Neural-network predictions for possibly hypothetical materials.

(131)-oriented YGe<sub>2</sub> surface (space group #65) | ML-r2SCAN | vacuum work function 3.9 eV
LaGd<sub>3</sub>O<sub>4</sub>Te<sub>2</sub> (space group #99) | ML-HSE06 | heat of formation -3.1 eV atom⁻¹